Zr4SiC2 in P6_3/mmc, #194; ML-r²SCAN; resistivity times mean free path along worst axis 29.3 ×10⁻¹⁶ Ω m²
Ti4WGe3 in P4/mmm, #123; ML-r²SCAN; resistivity times mean free path along worst axis 25.6 ×10⁻¹⁶ Ω m²
Zr9Mn3Sb4As8 in P3m1, #156; ML-r²SCAN; resistivity times mean free path along worst axis 114 ×10⁻¹⁶ Ω m²
La2MnGe2 in C2/m, #12; ML-r²SCAN; resistivity times mean free path along worst axis 336 ×10⁻¹⁶ Ω m²